1. amorphous Sb$_{43}$Te$_{3}$Se$_{50}$S$_{4}$ (at.%): ML-r2SCAN+rVV10 (remark: a learned potential made the glass) mass density 5.22 g cm⁻³
2. Tl$_{2}$NS$_{3}$ (C2/c, no. 15), (100)-oriented surface: ML-r2SCAN+rVV10 ionization energy 4.92 eV
3. hexagonal WS$_{2}$(0001) covered by rhombohedral Sb(0001): ML-r2SCAN+rVV10 with HSE06 band edges (remark: this method failed a lab check) n-SBH 0.44 eV
4. tungsten molybdenum carbide WMo$_{2}$C$_{3}$ (P6$_{3}$/mmc, no. 194), neutral $\mathrm{V_{C}}$ center, C-rich regime: ML-r²SCAN formation energy E$_{f}$ 1.60 eV
5. intermetallic YBe$_{2}$ (P6/mmm, no. 191), (10$\bar{1}$1)-oriented surface: an ML model of the study of adsorption in HSE06+D4 (starting from r2SCAN+D4's structures) ΔE$_{ads}$(CO) at the HSE06-D4 level -2.23 eV
6. amorphous (SnO$_{2}$)$_{0.65}$(WO$_{3}$)$_{0.19}$(SiO$_{2}$)$_{0.16}$: ML-r²SCAN (remark: a learned potential made the glass) ε$_{s}$ 11.9
7. cubic Na$_{2}$S(110)/orthorhombic LiC(101) junction: ML-r2SCAN+rVV10 with HSE06 band edges valence band offset of Na$_{2}$S with respect to LiC 1.31 eV
8. amorphous Ta$_{24}$Mo$_{8}$Si$_{57}$C$_{11}$ (at.%): ML-r²SCAN (remark: a learned potential made the glass) energy of formation ΔE$_{f}$ -0.01 eV per atom
9. amorphous Si$_{0.36}$Al$_{0.35}$Y$_{0.29}$O$_{0.89}$N$_{0.52}$: an ML model of a learned potential mass density 3.69 g cm⁻³
10. face-centered cubic Pt, dilute Mg solute: ML-r²SCAN enthalpy of dissolution of the solute from its elemental form -2.61 eV
11. tetragonal CuGaS$_{2}$(103)/6H SiC(0001)A junction, fit 2: ML-r2SCAN+rVV10 with HSE06 band edges valence band offset of CuGaS$_{2}$ with respect to SiC 0.81 eV
12. calcium rhodium iridium phosphide CaRhIrP$_{2}$ (P3$_{2}$21, no. 154), temperature: 300: ML-r2SCAN+rVV10 isotopically pure average lattice thermal conductivity at 300 K (r2SCAN, BTE) 4.6 W m⁻¹ K⁻¹
13. Mg$_{28}$Sb$_{18}$As$_{2}$Pd (Cmcm, no. 63), temp. 300 K: ML-r²SCAN lattice thermal conductivity κ$_{l}$ in the absence of isotopic disorder 0.93 W m⁻¹ K⁻¹
14. Ce1 Co2 Ge2 (I4/mmm, #139): ML-r2SCAN+rVV10 shear modulus G 71 GPa
15. potassium europium copper sulfide KEu$_{2}$CuS$_{6}$ (Fddd, no. 70): ML-HSE estimated energy gap 0.00 eV
16. Nb (Im$\bar{3}$m, no. 229), dilute In solute: ML-r²SCAN enthalpy of dissolution of the solute from its elemental form -0.33 eV